These calculated values have been blurred a little, so none is exact

| crystal | symmetry | system | method | remark | result |
|---|---|---|---|---|---|
| 4H-carborundum | - | F interstitial neighboring a B substitutional on C (F_i–B_C) | approximate HSE | - | binding energy (positive if they attract) (between neutral defects) 3.11 eV |
| HfO2 | Pca21 | Sr on Hf's site next to Y on Hf's site | approximate HSE | - | binding energy (positive if they attract) (Fermi level at mid-gap) -0.47 eV |
| wurtzite GaN | P63mc | As on N's site next to Mn on Ga's site | approximate HSE | - | binding energy (positive if they attract) (between neutral defects) 0.84 eV |
| ordered Hf0.5Zr0.5O2 | No. 7 | Si substitutional on Hf neighboring a F substitutional on O (Si_Hf–F_O), chemically ordered alloy | approximate HSE | some electrons of F_O–Si_Hf(-5) may be the host's own; F_O–Si_Hf(-5) may not be converged; some electrons of Si_Hf(-2) may be the host's own | binding energy (positive if they attract) (F_O(-1) + Si_Hf(-2) + 2 e⁻ → F_O–Si_Hf(-5)) 0.94 eV |